Surrogate-model predictions

Fddd TiSi2(010) on a Fm-3m Pt(100) substrate by surrogate r2SCAN+rVV10 -> work of separation per unit area 4.8 J/m^2
Ag(001) on KBr(001) (rock salt structure) by surrogate r2SCAN+rVV10 (remark: this method failed a lab check: a work of adhesion's change between two substrates) -> interface separation energy 0.38 J/m^2
P6/mmm LaGa2(10-11) on a P42/mnm GeO2(110) substrate by surrogate r2SCAN+rVV10 (remark: this method failed a lab check: work of separation) -> work of separation per unit area 1.55 J/m^2
Cmcm YGe(001) on a Fd-3m ZnCr2O4(100) substrate by surrogate r2SCAN+rVV10 (remark: this method failed a lab check: work of separation) -> work of separation per unit area 2.47 J/m^2
P4/mbm Ta3B2(100) on a Pm-3m BaMoO3(100) substrate by surrogate r2SCAN+rVV10 -> work of separation per unit area 3.51 J/m^2
R-3m Sb(0001) on a Pm-3m YbHg(111) substrate by surrogate r2SCAN+rVV10 -> work of separation per unit area 1.29 J/m^2
Fm-3m CoSi2(110) on a P3m1 CuScS2(11-20) substrate by surrogate r2SCAN+rVV10 (remark: this method failed a lab check: work of separation) -> work of separation per unit area 1.53 J/m^2
Fm-3m YSb(100) on a Pm-3m CuAu3(100) substrate by surrogate r2SCAN+rVV10 -> work of separation per unit area 1.93 J/m^2
Cmcm HfSi2(010) on a Fm-3m CsF(100) substrate by surrogate r2SCAN+rVV10 (remark: this method failed a lab check: work of separation) -> work of separation per unit area 0.66 J/m^2
I-4 Zr3Te(110) on a Pnma SrZnO2(001) substrate by surrogate r2SCAN+rVV10 (remark: this method failed a lab check: work of separation) -> work of separation per unit area 3.04 J/m^2
Cmcm BaPd(010) on an I-42d CdSnAs2(110) substrate by surrogate r2SCAN+rVV10 (remark: this method failed a lab check: work of separation) -> work of separation per unit area 1.19 J/m^2
P42/mnm Bi2MgO6(100) on a Fm-3m Rb2O(100) substrate by surrogate r2SCAN+rVV10 -> work of separation per unit area 1.18 J/m^2
Pnma LaScO3(001) on Fddd Ag2SeO4(011) by surrogate r2SCAN+rVV10 -> work of separation per unit area 1.52 J/m^2
Fm-3m Ag(111) on P63/m Si3N4(10-10) by surrogate r2SCAN+rVV10 (remark: this method failed a lab check: work of separation) -> work of separation per unit area 1.57 J/m^2
P21/m ZrS3(001) on R-3m Bi2Se3(0001) by surrogate r2SCAN+rVV10 -> work of separation per unit area 0.27 J/m^2
Fm-3m Au(110) on a Fm-3m Li2S(111) substrate by surrogate r2SCAN+rVV10 (remark: this method failed a lab check: work of separation) -> work of separation per unit area 0.79 J/m^2